tetragonal KNaMn₂Sb₂ (P4/nmm, #129) by ML-DFT-HSE06 -> electronic contribution to the dielectric constant 7.86
trigonal ScCd₂Ag₅Ge₂Se₃S₇ (P3m1, #156) by ML-DFT-r2SCAN -> electronic contribution to the dielectric constant 7.50
Ho4O4(PO4)Cl (Pmn21) by ML-DFT-r2SCAN -> electronic contribution to the dielectric constant 3.60
AlVO3 (C2/c) by ML-r²SCAN+U and HSE06 -> electronic contribution to the dielectric constant 3.86
Cd2GeO4 (Pnma) by ML-HSE06, on the structure from r²SCAN+rVV10 -> HSE06 electronic dielectric constant 3.58
monoclinic Sr₃Zr₂Ti(BO₃)₆ (P2₁/c, #14) by ML-HSE06, on the structure from r²SCAN -> HSE06 electronic dielectric constant 3.21
tetragonal ReO(AsO₄) (P4/n, #85) by ML-DFT-HSE06 -> electronic contribution to the dielectric constant 3.90
monoclinic NaScB₂O₅ (P2₁/c, #14) by ML-DFT-HSE06 -> electronic contribution to the dielectric constant 2.80
Ba2YNbO6 (Pn-3) by ML-DFT-r2SCAN -> ε_elec from r2SCAN 4.47
Bi2Te2S (Pnnm) by ML-DFT-HSE06 -> electronic contribution to the dielectric constant 17.9
orthorhombic CaMnO(BO₃) (Pnma, #62) by ML-r²SCAN+U and HSE06 -> electronic contribution to the dielectric constant 3.57
orthorhombic MgFeO(BO₃) (Pnma, #62) by ML-r²SCAN+rVV10 and HSE06 -> electronic contribution to the dielectric constant 3.72